However they are worded, all statements below give machine-learned estimates of the named method's results, not calculations or measurements. Some random noise has been added.

Using ML-estimated r2SCAN, we find that the minimum segregation energy (interface minus semiconductor interior, at the most favourable site) for interstitial chromium at the Si (001) face beneath a layer of Cr3Si (A15) (remark: an idealized interface) is -2.36 eV.
Evaluating the best-site segregation energy for the Mn_i defect at the boundary between Si (111) and a film of Ga (α-gallium) (remark: an idealized interface) with ML-estimated r2SCAN gives about -1.58 eV.
Within the ML-estimated r2SCAN approximation, the segregation energy (negative when the best interface site is more stable than a site inside the semiconductor) for a single chlorine interstitial placed at the Ta2B-on-Si (111) interface (remark: an idealized interface) takes the value -3.0 eV.
With exchange and correlation described by ML-estimated r2SCAN, the segregation energy for magnesium on a host lattice site at the interface of SiGe (001) with an overlayer of a-ScTaO4 (remark: an idealized interface; a learned potential made the glass) is -1.9 eV.
The best-site segregation energy (interface minus semiconductor interior) for the Ir (fcc)/Si (110) heterointerface hosting a single beryllium atom replacing Si (remark: an idealized interface), according to ML-estimated r2SCAN, is -2.19 eV.
For a system consisting of the Er5Si3 (Mn5Si3 type)/Si (001) heterointerface hosting iron at an interstitial site (remark: an idealized interface), the ML-estimated r2SCAN segregation energy (negative when the best interface site is more stable than a site inside the semiconductor) is -1.8 eV.
Checked the ML-estimated r2SCAN dopant segregation energy (best interface site relative to the semiconductor interior, negative if the interface is preferred) for one zinc atom in an interstitial position where Fe3Si meets Si (111) (remark: an idealized interface) and got -2.8 eV.
If ML-estimated r2SCAN is used for an interface between Y3Si5 and Ge (111) containing one copper atom in an interstitial position (remark: an idealized interface), the resulting minimum segregation energy (interface minus semiconductor interior, at the most favourable site) is -1.4 eV.
The short answer is that the ML-estimated r2SCAN segregation energy per atom (most stable interface position minus a position inside the semiconductor) for an interstitial tantalum atom at the NiSi (MnP type)/SiGe (110) interface (remark: an idealized interface) is -2.4 eV.
The ML-estimated r2SCAN value of the interface segregation energy (lowest-energy interface site minus semiconductor bulk site) for an extra manganese atom between lattice sites at the boundary between Ge (110) and a film of CaGe (remark: an idealized interface) is -1.7 eV.
For the aluminum-on-Ge substitution at the boundary between Ge (110) and a film of La (fcc) (remark: an idealized interface), the segregation energy (energy change on moving the dopant from inside the semiconductor to its most stable interface site) at the ML-estimated r2SCAN level of theory is -0.5 eV.
We report the ML-estimated r2SCAN interface segregation energy (referenced to the dopant inside the semiconductor, negative if the best interface site attracts it) for one nickel atom in an interstitial position placed at the Ni2Si-on-Ge (001) interface (remark: an idealized interface) as -1.6 eV.
For reference, the ML-estimated r2SCAN interface segregation energy (referenced to the dopant inside the semiconductor, negative if the best interface site attracts it) for the Al_Si substitutional defect at the interface of Si (110) with an overlayer of WGe2 (MoSi2 type) (remark: an idealized interface) is -0.76 eV.
The predicted interface segregation energy (referenced to the dopant inside the semiconductor, negative if the best interface site attracts it) for the Sb_Ge substitutional defect at the buried interface of Ag-covered Ge (001) (remark: an idealized interface), using ML-estimated r2SCAN, is about -1.5 eV.
System: interstitial fluorine at the interface between Y5Sn3 and Si (001) (remark: an idealized interface); functional: ML-estimated r2SCAN; dopant segregation energy (positive if the dopant prefers the semiconductor interior to every interface site): -2.7 eV.
The entry for the S_i defect at the interface of Si (111) with an overlayer of Sc2Pt (remark: an idealized interface) records the ML-estimated r2SCAN interface segregation energy (referenced to the dopant inside the semiconductor, negative if the best interface site attracts it) as -3.5 eV.
Note that the ML-estimated r2SCAN segregation energy (best interface site versus semiconductor bulk, negative values favour pile-up) for Gd3Si5 (AlB2 type with ordered vacancies) on SiGe (110) with an interstitial sulfur atom at the interface (remark: an idealized interface) is about -4.6 eV.
Evaluating the segregation energy (energy change on moving the dopant from inside the semiconductor to its most stable interface site) for the ZrNi2Ga (relaxed from COD 1522464)/Ge (110) heterointerface hosting boron substituting for Ge (remark: an idealized interface) with ML-estimated r2SCAN gives -0.95 eV.
